Estimated by a model fitted to DFT

When the nearest-neighbour pair of a vacant Si site and substitutional Se on the Si site in 3C-SiC (F-43m) is calculated with ML-HSE06, the binding energy with pair and constituents neutral is 2.68 eV.